{"formula": "monoclinic GdTaO4(010)/trigonal La2O3(01-11) junction", "xc": "ML-r²SCAN+rVV10 with HSE06 band edges", "remark": "4f levels left out", "valence band discontinuity ΔE_v (positive if higher in GdTaO4) [eV]": -1.33}
{"formula": "ZnP2Se6", "sg": "C2/c", "case": "Se-site vacancy", "xc": "ML-r²SCAN with HSE06 band edges", "remark": "further charges may be stable", "acceptor level (0/-1) above E_v [eV]": 1.51}
{"formula": "RuGa on an O-terminated diamond(001) substrate", "xc": "ML-r²SCAN with HSE06 band edges", "remark": "this method failed a lab check", "Φ_Bn [eV]": 3.55}
{"formula": "BeCuAs8O16", "sg": "Imm2", "xc": "ML-HSE06 hybrid DFT", "predicted VBM–CBM gap [eV]": 3.53}
{"formula": "TlV2O4F", "sg": "Pmmn", "case": "(100) facet", "xc": "ML-r2SCAN meta-GGA", "ionization potential [eV]": 4.36}
{"formula": "Al3Sc(111) on top of LiNbO3(11−20)", "xc": "ML-r²SCAN+rVV10", "remark": "this method failed a lab check", "work of separation W_sep [J/m^2]": 1.39}
{"formula": "Ti4N2BiSb", "sg": "P-6m2", "xc": "ML-r2SCAN meta-GGA", "formation enthalpy [eV/atom]": -1.04}
{"formula": "Zr-Nb-Si-O glass (cation ratio Zr:Nb:Si = 65:20:15)", "xc": "ML-r²SCAN+rVV10", "remark": "a learned potential made the glass", "E [GPa]": 114}
{"formula": "Mo4Te3", "sg": "P4/nmm", "case": "(102) surface", "xc": "ML-r²SCAN+rVV10", "surface energy per unit area [J/m^2]": 0.37}
{"formula": "interface between largely disordered Lu3W and amorphous ZrO2", "xc": "ML-r2SCAN meta-GGA", "remark": "a learned potential made the glass", "unrelaxed W_sep [J/m^2]": 5.17}
{"formula": "La12Hf3Al6Ag2Pt", "sg": "P4/mmm", "xc": "ML-r2SCAN meta-GGA", "predicted VBM–CBM gap [eV]": 0.00}
{"formula": "TlBaYSi3O9", "sg": "P-1", "xc": "ML-r2SCAN meta-GGA", "hole mass [m_e]": 5.5}
{"formula": "Tl2P2S6", "sg": "Immm", "case": "(121) surface, from the bulk band edges", "xc": "ML-r2SCAN meta-GGA", "ionization potential [eV]": 6.00}
{"formula": "Rb4Tl2As3I15", "sg": "I4mm", "xc": "ML-HSE06 hybrid DFT", "predicted VBM–CBM gap [eV]": 1.80}
{"formula": "In(101) on Pb-ended PbTiO3(100) (tetragonal perovskite structure)", "xc": "ML-r²SCAN+rVV10 with HSE06 band edges", "Φ_Bn [eV]": 1.08}
{"formula": "Cs2SrMn2O4", "sg": "C2/m", "xc": "ML-r2SCAN meta-GGA", "electron band mass [m_e]": 0.56}